Ta2Cd5SnGeC2 (P-31m) was studied in ML-r²SCAN, where its shear modulus G equals 37 GPa.
Within ML-r²SCAN, BaMgGa2O5 (C2) is found to have a shear modulus G of 43 GPa.
Within ML-r²SCAN+D4, YSiC6 (P2/m) is found to have a shear modulus G of 68 GPa.
Within ML-r²SCAN, KOH·H2O (Cmc21) is found to have a shear modulus G of 13 GPa.
Within ML-r²SCAN, Ta2Ru5 (P-4) is found to have a shear modulus G of 110 GPa.
CsYAl3Sn3P10 (Cm) was studied in ML-r²SCAN+rVV10, where its shear modulus G equals 24 GPa.
Within ML-PBEsol, Ir9HgSn8Bi2 (P3m1) is found to have a shear modulus G of 44 GPa.
Mg2Sc5Zn3S5N5 (Pnma) was studied in ML-r²SCAN, where its shear modulus G equals 72 GPa.